Predictions of a model fitted to DFT (not first-principles results).

Task: estimate the ML-r2SCAN result for Ni7V5 (space group C2/m, monoclinic).
Answer: estimated bandgap energy 0.0 eV